Estimates from a network trained on simulations for real and hypothetical materials:

Formula	Space group	Theory	Onset of direct absorption at 1 per μm [eV]
Ca2AgGaS4	P21/c, monoclinic	ML-r2SCAN+rVV10 shifted to the HSE06 gap	3.26
C16H16FNO3	P21	ML-r2SCAN+rVV10 shifted to the HSE06 gap	4.51
TlAg2SbF6	R3, rhombohedral	ML-r2SCAN+rVV10 shifted to the HSE06 gap	4.43
HfBi4C2F8	Pmn21, orthorhombic	ML-r2SCAN shifted to the HSE06 gap	2.43
KCeRhO4	Imma, orthorhombic	ML-r2SCAN shifted to the HSE06 gap	2.60
RbCoO2	Cmcm, orthorhombic	ML-r2SCAN shifted to the HSE06 gap	3.18
Tl9As3Au4Se2S9	P63, hexagonal	ML-r2SCAN+rVV10 shifted to the HSE06 gap	1.82
Sn2NbCuO6	I4/m	ML-r2SCAN+U shifted to the HSE06 gap	2.11